Estimated by a model fitted to DFT

Compound & Case & Method & Remark & (2+/+) double donor level above the valence band [eV] \\
\hline
monoclinic HfO$_2$ & vanadium interstitial next to the Li interstitial & ML-estimated hybrid DFT (HSE06) & shallow levels aren't counted & 3.77 \\